Surrogate-model predictions

estimated r2SCAN+rVV10 predicts that Na(100) on top of Zr(101̄0) has a W_sep of 1.11 J/m2.